Estimates from a network trained on simulations for real and hypothetical materials.

Within ML-RPBE, the (001) surface plane of BaAg$_4$Te$_6$ (space group No. 123) is found to have a RPBE-calculated adsorption energy E$_{ads}$ for CH$_3$ of 1.15 eV.
Within ML-RPBE, the (001) surface plane of GeTiO$_4$ (space group No. 65) is found to have an oxygen adsorption energy calculated with the RPBE functional of 3.46 eV.
Within an ML model of the study of adsorption in HSE06 (starting from r2SCAN's structures), the (31$\bar{1}$) surface plane of Rh$_5$Cu$_2$ (space group No. 12) is found to have a HSE06 adsorption energy of OH of 0.11 eV.
The (01$\bar{1}$2) surface plane of Li$_2$Cs$_2$Ge (space group No. 166) was studied in ML-RPBE, where its RPBE-calculated adsorption energy E$_{ads}$ for CH$_3$ equals 0.82 eV.
Within ML-RPBE, the (10$\bar{1}$) surface plane of Sc$_2$GaAlTe$_6$ (space group No. 11) is found to have a RPBE-calculated adsorption energy E$_{ads}$ for CH$_3$ of 1.17 eV.
Within ML-r2SCAN, the (001) surface plane of Nb$_3$W (space group No. 11) is found to have a ΔE_NH$_3$* (r2SCAN) of -1.05 eV.
Within an ML model of the study of adsorption in HSE06 (starting from r2SCAN's structures), the (112) surface plane of Y$_2$Cu$_2$Si$_3$ (space group No. 63) is found to have a HSE06 ΔE$_{ads}$(H) of -0.51 eV.
The (001) surface plane of DyAl$_3$Fe$_7$Cu$_7$Sn$_3$ (space group No. 123) was studied in an ML model of the study of adsorption in HSE06 (starting from r2SCAN's structures), where its HSE06 ΔE$_{ads}$(H) equals -0.20 eV.
The (0001) surface plane of NiFe$_2$AlTe$_6$ (space group No. 162) was studied in ML-RPBE, where its RPBE-calculated adsorption energy E$_{ads}$ for CH$_3$ equals 1.19 eV.
Within ML-RPBE, the (301) surface plane of HfPt$_5$Bi$_2$ (space group No. 139) is found to have a nitrogen adsorption energy calculated with the RPBE functional of 0.86 eV.
The (010) surface plane of TlInO$_2$ (space group No. 46) was studied in an ML model of the study of adsorption in HSE06 (starting from r2SCAN's structures), where its HSE06 ΔE$_{ads}$(H) equals -0.28 eV.
The (11$\bar{2}$0) surface plane of BaIn$_2$As$_2$ (space group No. 166) was studied in ML-RPBE, where its hydrogen adsorption energy calculated with the RPBE functional equals 0.18 eV.